ML estimates for materials that may not exist (not calculations).

crystal, symmetry, theory, result
triclinic Sn₂Ag₄CuAlSe₂S₄, No. 2, ML-r2SCAN meta-GGA, electronic dielectric permittivity εel (r2SCAN meta-GGA) 9.3
tetragonal BeHg₃Te₄, No. 121, ML-HSE06 hybrid DFT, high-frequency dielectric constant 10.2
triclinic Y₃SbO₇, No. 2, ML-HSE06 hybrid DFT, high-frequency dielectric constant 3.72
Ca2Sc2O5, C2/m, ML-r2SCAN meta-GGA, electronic dielectric permittivity εel (r2SCAN meta-GGA) 3.79
orthorhombic Fe₃Np₂Rb₆Cs₃Cl₂₁, No. 36, ML-HSE06 hybrid DFT, high-frequency dielectric constant 2.72
monoclinic V₂MgO₆, No. 12, ML-HSE06 hybrid DFT, high-frequency dielectric constant 4.16
monoclinic MoSrO₄, No. 14, ML-r2SCAN meta-GGA, high-frequency dielectric constant 3.24
tetragonal LiCsO, No. 129, ML-r2SCAN meta-GGA, high-frequency dielectric constant 3.55
rhombohedral Al₂SmPrO₆, No. 155, "ML-HSE06, on the structure from r²SCAN+U", high-frequency dielectric constant 4.00
Bi2Si2O7, Fd-3m, "ML-HSE06, on the structure from r²SCAN+rVV10", HSE06 electronic dielectric constant 5.15
monoclinic GdTlP₂S₆, No. 4, ML-HSE06 hybrid DFT, high-frequency dielectric constant 5.49
tetragonal MoNa₄O₅, No. 79, ML-r²SCAN+U, high-frequency dielectric constant 3.21